These calculated values have been blurred a little, so none is exact

| Crystal | System | Functional | Transition level ε(+1/0) measured from the VBM [eV] |
|---|---|---|---|
| monoclinic hafnium(IV) oxide | (Zr_Hf–Ta_Hf) defect complex | approximate HSE | 4.42 |